Learned estimates of DFT results for possibly hypothetical materials.

When Mn3Co4Ge (I4/mmm) is calculated with ML-DFT-r2SCAN, the cohesive energy is 4.26 eV/atom.

When PdV2F12 (P21) is calculated with ML-r2SCAN+U shifted to the HSE06 gap, the Abbe number is 12.9.

When Ge65W35 glass (2.442 g/cc) is calculated with ML-r2SCAN+rVV10 (remark: a learned potential made the glass; the potential biases the coordination), the mean coordination is 5.6.

We ran ML-r2SCAN+rVV10 shifted to the HSE06 gap on SrEuI2F2 (P4mm) and found that its onset of direct absorption at 10 per μm is 5.18 eV.